A machine-learned model estimated all of the following values to approximate the stated functional; they are not calculations or measurements. Some random noise has been added.

With the surrogate r2SCAN+rVV10 functional, the work of separation (relaxed, with the impurity staying on whichever surface gives the lower energy) for the Na(110)/Si-ended CoSi(111) (FeSi structure) interface with C at a dose of 1.1e15 cm^-2 (remark: this method has passed no lab check, and failed one on pairs that react) works out to 1.0 J/m2.
When the NiAl(110)/Ta-ended Ta2B(001) (CuAl2 structure) interface after the addition of 7.5 C atoms per square nanometre (remark: not checked against measurements) is treated with surrogate r2SCAN, the relaxed separation work (lower of the values for leaving the impurity on the film or on the substrate) is 2.6 J/m².
For reference, the surrogate r2SCAN+rVV10 relaxed film-substrate work of separation for the W(110)/Si-ended FeSi-type CoSi(111) junction incorporating C impurities at 1.2e15 cm⁻² (remark: this method has passed no lab check, and failed one on pairs that react) is 3.4 J/m².
For the interfacial work of separation (both surfaces relaxed, impurity retained by the one that binds it more strongly) for the NiAl(110)/Sc-ended ScB2(11-21) (aluminium diboride structure) interface with 7.2e14 B atoms per square centimetre (remark: this method has passed no lab check, and failed one on pairs that react), the surrogate r2SCAN+rVV10 value is about 3.0 J/m2.
The entry for Li(110) on wurtzite-type AlN(11-20) with N at 1 monolayer coverage trapped beneath the film (remark: this method failed its lab check) records the surrogate r2SCAN+rVV10 separation energy per unit area (after relaxation, impurity kept on the side that minimizes the energy) as 0.4 J/m2.
Surrogate r2SCAN+rVV10 predicts the relaxed work of separation (impurity left on the energetically preferred surface) for corundum-type Al2O3(11-20) covered first with 9.4 atoms of B per square nanometre and then with Cu(111) (remark: this method failed a lab check: a work of adhesion's change between two substrates) to be 1.53 J/m².
